Rough figures, taken from calculations and perturbed at random.

Evaluating the migration barrier (along [1 0 0]) for O-vacancy-assisted migration of O-site N in zircon-type ZrSiO4 (I41/amd, tetragonal, charge state +1) (remark: In r2SCAN a form with the empty site further from the guest, or the host further rearranged, lies up to 0.5 eV below the lowest compact form; The r2SCAN search in 96 sites also met a path whose top is at only about 1.8 eV) with approximate r2SCAN meta-GGA gives 2.0 eV.
If you need the binding energy (positive if they attract) (between neutral defects) for a Cl–Ta defect pair (Cl_O–Ta_Zr) in monoclinic zirconium(IV) oxide, approximate HSE06 hybrid DFT gives about 0.6 eV.
Note on a Mg–vacancy defect pair (Mg_Al–Vac_N) in wurtzite aluminium nitride: transition level above valence band (+1/0) with approximate r2SCAN meta-GGA is about 1.17 eV.
Approximate PBE0 puts the transition level above valence band (0/-1) for an Al–Si defect pair (Al_B–Si_B) in h-boron nitride (P63/mmc, hexagonal) at 3.27 eV.
Approximate r2SCAN+rVV10 puts the work of separation for a film of tetragonal W5Si3(101) on B2 HoMg(111) at about 3.3 J/m².
In the case of the MoxW1−xSe2 (x = 0.25)/MoS2 vdW heterojunction, the electron barrier from the lower sheet into the upper from approximate r2SCAN+rVV10 with HSE06 band edges is about 0.26 eV.
When Cd on Ga's site next to S on N's site in wurtzite GaN (P63mc) is treated with approximate HSE06 hybrid DFT, the binding energy (positive if they attract) (Cd_Ga(-1) + S_N(+1) → Cd_Ga–S_N(0)) is 0.61 eV.
